These calculated values have been blurred a little, so none is exact

| Compound | Symmetry | System | Theory | Remark | Result |
|---|---|---|---|---|---|
| wurtzite AlN | P63mc | complex of zirconium substituting for aluminum and zirconium in place of one aluminum atom | approximate HSE06 | - | binding energy (positive if they attract) (Zr_Al(+1) + Zr_Al(+1) → Zr_Al–Zr_Al(+2)) -0.81 eV |
| α-quartz SiO2 | - | As on the Si site next to a F interstitial | approximate HSE06 | - | position of the +1/0 level above the VBM 0.33 eV |
| hafnon, HfSiO4 | - | extra H atom between lattice sites and substitutional P on the Si site on neighbouring sites | approximate HSE06 | - | fixed-charge binding energy for P_Si(+1) + H_i(+1) → P_Si–H_i(+2) -0.5 eV |
| 4H-SiC | - | O substituting for C and F at an interstitial site on neighbouring sites | approximate HSE06 | - | +1/0 charge-state transition energy above the VBM 2.82 eV |
| Sc2O3 | - | N_O–V_O complex, q = +1, bixbyite | approximate r2SCAN | - | hopping barrier for long-range diffusion (in all three dimensions) 2.19 eV |
| wurtzite GaN | P63mc | O_N substitutional defect paired with substitutional In on the Ga site at nearest-neighbour distance | approximate HSE06 | - | binding energy of the complex formed via In_Ga(0) + O_N(+1) → In_Ga–O_N(+1) 0.03 eV |
| Ge-I | - | one Ga atom in place of a host Ge atom in the first coordination shell of the Ge vacancy | approximate HSE06 | - | binding energy of the -3 complex 0.29 eV |
| 2H-MoS2 | P63/mmc | first-neighbour pair formed by Cl substituting for S and W occupying one Mo site | approximate HSE06 | - | pair binding energy for a Fermi level at the conduction band's bottom 0.13 eV |
| rock-salt TiC | - | Ta_Ti–V_Ti complex | approximate r2SCAN | The search reached its limit of time before it had tried every likely hop, so a lower path is likelier than usual; The C atoms round a vacancy of Ti can bond to each other in many ways, of which a search meets only some | rate-limiting migration barrier (in all three dimensions) 7.6 eV |
| monoclinic HfO2 | P21/c | complex of fluorine substituting for oxygen and a Sc_Hf substitution | approximate HSE06 | - | binding energy with pair and constituents neutral 5.65 eV |
| YOF | - | 0 state of Ar atom at an interstitial site, rhombohedral | approximate r2SCAN | - | migration barrier (within the (0 0 1) plane) 1.03 eV |
| sapphire (Al2O3) | - | single Ge atom replacing Al next to substitutional Hf on the Al site | approximate HSE06 | - | 0/-1 thermodynamic level (from VBM) 6.77 eV |
| hcp Ti | - | vacancy-assisted Cr on Ti sites (with V_Ti) | approximate r2SCAN | - | migration barrier (within the (0 0 1) plane) 0.66 eV |
| β-Ga2O3 | C2/m | nearest-neighbor pair of Sn substituting for Ga and Ge replacing a Ga atom | approximate HSE06 | at or just beyond a band edge in HSE06 | transition level for +2/0 relative to the VBM 4.22 eV |
| monoclinic ZrO2 | - | Al on Zr's site next to Mg on Zr's site | approximate HSE06 | the host may rearrange around Al_Zr–Mg_Zr(+1); the host may rearrange around Al_Zr–Mg_Zr(0) | transition level above valence band (+1/0) 0.7 eV |
| bulk hexagonal BN | - | beryllium substituting for boron | approximate HSE06 | - | transition level above valence band (0/-1) 0.48 eV |
| CdTe | F-43m | mobile interstitial Co in charge state +2, zinc-blende, unpaired electrons: 3 | approximate r2SCAN | - | migration enthalpy (in all three dimensions) 0.59 eV |
| argutite (GeO2) | - | N_O substitution paired with Si in place of one Ge atom | approximate HSE06 | - | binding energy in the neutral charge state -0.11 eV |
| ZnTe | F-43m | K_int(+1), zinc-blende | approximate r2SCAN | The lowest form's or the saddle's largest moves, in the smaller cell and then in HSE06, add up to over 0.8 Å, so HSE06's value is less sure | energy barrier for diffusion (excluding formation) (in all three dimensions) 1.45 eV |
| AlAs | - | Co(i) in the +1 charge state, zinc-blende, unpaired electrons: 2 | approximate r2SCAN | - | migration barrier (in all three dimensions) 0.78 eV |
| bixbyite Y2O3 | - | Hf replacing an Y atom beside Ge in place of one Y atom | approximate HSE06 | some electrons of Ge_Y(-3) may be the host's own | complex binding energy with E_F at the conduction band's bottom 0.79 eV |
| rhombohedral LaAlO3 | - | extra, interstitial hydrogen atom beside magnesium replacing an aluminum atom | approximate HSE06 | - | binding energy (positive if they attract) (Fermi level at the valence band's top) 0.16 eV |
| ZB GaAs | - | S at a site normally held by As immediately neighbouring Cu on the Ga sublattice | approximate HSE06 | - | binding energy evaluated at the valence band's top 0.51 eV |
| InGaZnO4 | P2/m | interstitially diffusing Na, q = +1, ordered crystalline | approximate r2SCAN | - | migration energy (along [0 1 0]) 0.37 eV |
| TiO2 | - | Na_int(+1), rutile | approximate r2SCAN | - | migration barrier (along [0 0 1]) 0.59 eV |
| MgO | Fm-3m | one Al atom in place of a host Mg atom adjacent to Al at a site normally held by Mg | approximate HSE06 | - | binding energy for Al_Mg(+1) + Al_Mg(+1) → Al_Mg–Al_Mg(+2) -0.32 eV |
| β-Si3N4 | - | Ge on Si's site next to a vacancy of Si | approximate HSE06 | Ge_Si–v_Si can rearrange into a lower defect | ε(-1/-2) − E_V 1.93 eV |
| bixbyite In2O3 | - | titanium substituting for indium next to interstitial hydrogen | approximate HSE06 | - | binding energy at E_F = mid-gap -0.35 eV |
| HfZrO4 | Pc | La_Hf substitution next to the O vacancy, an ordered alloy | approximate HSE06 | - | charge transition level (-2/-3) below the conduction band minimum 1.37 eV |
| diamond | - | As on the C sublattice in the first coordination shell of Al substituting for C | approximate HSE06 | - | binding energy when E_F lies at mid-gap 0.13 eV |
| cubic InP | F-43m | P occupying one In site immediately neighbouring a single Be atom replacing In | approximate HSE06 | - | equilibrium binding energy at the conduction band's bottom -0.09 eV |
| Ta | Im-3m | interstitially diffusing O, bcc | approximate r2SCAN | - | activation energy for migration (in all three dimensions) 1.6 eV |